Machine-learning estimates for real and hypothetical materials (not calculations):

When LiHfPd [P63/mcm] is calculated with ML-r2SCAN, the lowest plasma frequency ωp is 3.40 eV.
We ran ML-r2SCAN on LuHO [F-43m] and found that its maximum piezoelectric energy-harvesting figure of merit (FOM) is 0.40 GPa.
When tetragonal Sc2ZnCr4Pd [No. 99] is calculated with ML-r2SCAN, the imaginary part of the interband dielectric function at 0.5 eV is 44.2.
When monoclinic ZnLi3Te4O12 [No. 6] is calculated with ML-r²SCAN+U shifted to the HSE06 gap, the refractive index at a wavelength of 589 nm is 2.20.